Estimated by a model fitted to DFT

When CuGaTe2(110) [I-42d]/B6O(10-11) [R-3m] is calculated with ML-estimated r²SCAN+rVV10, the work of interfacial separation is 1.7 J m⁻².
When Pt2B(0001) [P63/mmc]/W(110) [Pm-3n] is calculated with ML-estimated r²SCAN+rVV10, the work of interfacial separation is 4.9 J m⁻².
When NdSe(100) [Fm-3m]/LiBr(100) [Fm-3m] is calculated with ML-estimated r²SCAN+rVV10 (remark: this method failed a lab check: work of separation), the work of interfacial separation is 0.4 J m⁻².
When Cmcm LaRh(010) on Fdd2 Au2O3(110) is calculated with ML-estimated r²SCAN+rVV10 (remark: this method failed a lab check: work of separation), the work of interfacial separation is 5.6 J m⁻².
We ran ML-estimated r²SCAN+rVV10 on CaGeN2(110) [I-42d]/BaSi2O5(100) [Pnma] and found that its work of interfacial separation is 0.7 J m⁻².
When Pnma BaI2(100) on I41/a SrMoO4(001) is calculated with ML-estimated r²SCAN+rVV10, the work of interfacial separation is 0.5 J m⁻².
We ran ML-estimated r²SCAN+rVV10 on Ge2ON2(110) [Cmc21]/AlSb(110) [F-43m] and found that its work of interfacial separation is 1.4 J m⁻².
When V2AlC(0001) [P63/mmc]/Sr3SnO(100) [Pm-3m] is calculated with ML-estimated r²SCAN+rVV10, the work of interfacial separation is 2.2 J m⁻².
When Sb(0001)/ZrC(001) (rock salt type) is calculated with ML-estimated r²SCAN+rVV10 (remark: this method has passed no lab check, and failed one on pairs that react), the work of separation (WoS) is 0.8 J m⁻².
When Zr2InN(0001) [P63/mmc]/ThO2(111) [Fm-3m] is calculated with ML-estimated r²SCAN+rVV10 (remark: this method failed a lab check: work of separation), the work of interfacial separation is 1.7 J m⁻².
When YB12(111) [Fm-3m]/Pt2Si3(0001) [P63/mmc] is calculated with ML-estimated r²SCAN+rVV10, the work of interfacial separation is 3 J m⁻².
We ran ML-estimated r²SCAN+rVV10 on Pt2Si(101) [I4/mmm]/TiSi2(021) [Cmcm] and found that its work of interfacial separation is 2.8 J m⁻².
When Fm-3m Cs2SnCl6(100) on P63mc CuI(10-10) is calculated with ML-estimated r²SCAN+rVV10, the work of interfacial separation is 0.2 J m⁻².
We ran ML-estimated r²SCAN+rVV10 on Bi2MgO6(100) [P42/mnm]/ErAuSn(110) [F-43m] and found that its work of interfacial separation is 4.1 J m⁻².
When HgIn(10-14) [R-3m]/NdN(100) [Fm-3m] is calculated with ML-estimated r²SCAN+rVV10 (remark: this method failed a lab check: work of separation), the work of interfacial separation is 1 J m⁻².
We ran ML-estimated r²SCAN+rVV10 on P6/mmm YGa2(0001) on Cmcm CaAg(010) and found that its work of interfacial separation is 1.9 J m⁻².
When Ce(001)/Nb2C(0001) (anti-CdI2 type) is calculated with ML-estimated r²SCAN+rVV10 (remark: this method has passed no lab check, and failed one on pairs that react), the work of separation (WoS) is 3.3 J m⁻².
When Pd(110) [Fm-3m]/Ba2MgWO6(110) [Fm-3m] is calculated with ML-estimated r²SCAN+rVV10 (remark: this method failed a lab check: work of separation), the work of interfacial separation is 1.4 J m⁻².
When CuPd(110)/Ti-terminated CaTiO3(010) (orthorhombic perovskite type) is calculated with ML-estimated r²SCAN+rVV10 (remark: this method failed a lab check: a work of adhesion's change between two substrates), the work of separation (WoS) is 1.3 J m⁻².
When Imma Zn2SnO4(010) [spinel (110)] on Fm-3m Xe(110) is calculated with ML-estimated r²SCAN+rVV10, the work of interfacial separation is 0.3 J m⁻².
We ran ML-estimated r²SCAN+rVV10 on Hf(0001)/Ca-terminated CaZrO3(010) (orthorhombic perovskite type) (remark: this method failed a lab check: a work of adhesion's change between two substrates) and found that its work of separation (WoS) is 1.8 J m⁻².
We ran ML-estimated r²SCAN+rVV10 on Pb3O4(100) [Pbam]/ScAlN2(110) [Pmc21] [wurtzite (10-10)] and found that its work of interfacial separation is 1.7 J m⁻².
We ran ML-estimated r²SCAN+rVV10 on NdGa2(10-11) [P6/mmm]/OsAl2(110) [I4/mmm] (remark: this method failed a lab check: work of separation) and found that its work of interfacial separation is 2.7 J m⁻².
When TaN(100) [Fm-3m]/Li3N(11-20) [P6/mmm] is calculated with ML-estimated r²SCAN+rVV10 (remark: this method failed a lab check: work of separation), the work of interfacial separation is 2.4 J m⁻².
When Pt3Sn(111)/LiAlO2(100) (γ-LiAlO2 type) is calculated with ML-estimated r²SCAN+rVV10 (remark: this method failed a lab check: a work of adhesion's change between two substrates), the work of separation (WoS) is 0.7 J m⁻².
We ran ML-estimated r²SCAN+rVV10 on As(0001) [R-3m]/Bi2Te2S(0001) [R-3m] (remark: this method failed a lab check: work of separation) and found that its work of interfacial separation is 0.3 J m⁻².
We ran ML-estimated r²SCAN+rVV10 on SrTl(111) [Pm-3m]/ZnSnF6(01-12) [R-3] (remark: this method failed a lab check: work of separation) and found that its work of interfacial separation is 2.8 J m⁻².
When Re(0001) [P63/mmc]/HfW2(111) [Fd-3m] is calculated with ML-estimated r²SCAN+rVV10, the work of interfacial separation is 5.7 J m⁻².
When NbB(010) [Cmcm]/TeO3(01-12) [R-3c] is calculated with ML-estimated r²SCAN+rVV10 (remark: this method failed a lab check: work of separation), the work of interfacial separation is 7.1 J m⁻².
We ran ML-estimated r²SCAN+rVV10 on Gd2BiO2(001) [I4/mmm]/LiPb(11-20) [R-3m] and found that its work of interfacial separation is 1.3 J m⁻².
We ran ML-estimated r²SCAN+rVV10 on In(110) [I4/mmm]/TaRu(110) [P4/mmm] and found that its work of interfacial separation is 2.8 J m⁻².
When PtSb(10-10) [P63/mmc]/TaO2(110) [P42/mnm] is calculated with ML-estimated r²SCAN+rVV10, the work of interfacial separation is 0.7 J m⁻².